Surrogate-model predictions for materials that may not exist (not calculations):

formula & theory & remark & electron barrier [eV] \\
\hline
Fm-3m NdSb(100) on P-4m2 AlInAs2(112) [zincblende (110)] & ML-r2SCAN+rVV10 with HSE06 band edges & this method failed a lab check; 4f levels left out & 0.63 \\
L12 CuAu$_3$(100)/cubic Li$_3$Sb(111) interface & ML-r2SCAN+rVV10 with HSE06 band edges & this method failed a lab check & 0.77 \\
bcc Nb(110)/half-Heusler VFeSb(110) interface & ML-r2SCAN+rVV10 with HSE06 band edges & this method failed a lab check & 0.60 \\
Fd-3m LaRh2(100) on I4mm BaSrTi2O6(110) [perovskite (100)] & ML-r2SCAN+rVV10 with HSE06 band edges & this method failed a lab check & 0.17 \\
trigonal Ta$_2$C(01$\bar{1}$1)/rhombohedral ZnGeO$_3$(0001) interface & ML-r2SCAN+rVV10 with HSE06 band edges & this method failed a lab check & 0.32 \\
NaTl-type LiGa(110)/tetragonal Si$_3$Ge(210) [diamond structure (310)] interface & ML-r2SCAN+rVV10 with HSE06 band edges & this method failed a lab check & 0.34 \\
hexagonal Ti$_5$Si$_3$(0001)/orthorhombic As$_2$O$_5$(110) interface, fit 4 & ML-r2SCAN+rVV10 with HSE06 band edges & this method failed a lab check & 0.13 \\
B20 PdGa(100)/triclinic In$_4$Sn$_3$O$_{12}$(001) interface, fit 2 & ML-r2SCAN+rVV10 with HSE06 band edges & this method failed a lab check & -0.19 \\
cubic RuAl(110)/cubic Sc$_4$C$_3$(110) interface & ML-r2SCAN+rVV10 with HSE06 band edges & this method failed a lab check & 0.84 \\
hexagonal SrPd$_5$(0001)/tetragonal ScVO$_4$(101) interface & ML-r2SCAN+rVV10 with HSE06 band edges & this method failed a lab check & 0.46 \\
orthorhombic Cu$_2$GeTe$_3$(010)/cubic CdF$_2$(110) interface, fit 3 & ML-r2SCAN+rVV10 with HSE06 band edges & this method failed a lab check & 0.77 \\
fcc Pd(111)/trigonal La$_2$O$_3$(01$\bar{1}$1) interface & ML-r2SCAN+rVV10 with HSE06 band edges & this method failed a lab check & 2.94 \\
tetragonal WB(001)/hexagonal PbI$_2$(0001) [4H polytype] interface & ML-r2SCAN+rVV10 with HSE06 band edges & this method failed a lab check & -0.24 \\
orthorhombic ZrTe$_5$(021)/rhombohedral MoS$_2$(0001) interface & ML-r2SCAN+rVV10 with HSE06 band edges & this method failed a lab check & 0.58 \\
P-6m2 NbN(10-10) on P-43m Cu3TaTe4(100) & ML-r2SCAN+rVV10 with HSE06 band edges & this method failed a lab check & 1.41 \\
β′-NbRu(110)/monoclinic ScNbO$_4$(010) interface & ML-r2SCAN+rVV10 with HSE06 band edges & this method failed a lab check & 0.82 \\
trigonal SiTe$_2$(01$\bar{1}$1)/cubic Mg$_2$Ge(110) interface & ML-r2SCAN+rVV10 with HSE06 band edges & this method failed a lab check & 0.17 \\
monoclinic Pd$_5$B$_2$(11$\bar{1}$)/cubic FeSi(110) interface & ML-r2SCAN+rVV10 with HSE06 band edges & this method failed a lab check & 0.82 \\
fcc Al(110)/orthorhombic ZnGeN$_2$(010) interface & ML-r2SCAN+rVV10 with HSE06 band edges & this method failed a lab check & 0.99 \\
orthorhombic ScGe$_2$(010)/cubic NaF(100) interface & ML-r2SCAN+rVV10 with HSE06 band edges & this method failed a lab check & 1.44 \\
cubic FeRh(110)/orthorhombic SrGd$_2$O$_4$(001) interface & ML-r2SCAN+rVV10 with HSE06 band edges & this method failed a lab check; 4f levels left out & 2.00 \\
CsCl-type YbPd(110)/tetragonal AlInAs$_2$(112) [zincblende (110)] interface & ML-r2SCAN+rVV10 with HSE06 band edges & this method failed a lab check & 0.51 \\
tetragonal TiAl$_3$(001)/cubic ZnS(111)A interface & ML-r2SCAN+rVV10 with HSE06 band edges & this method failed a lab check & 1.39 \\
rutile RuO$_2$(110)/rock-salt LiH(100) interface & ML-r2SCAN+rVV10 with HSE06 band edges & this method failed a lab check & 2.81 \\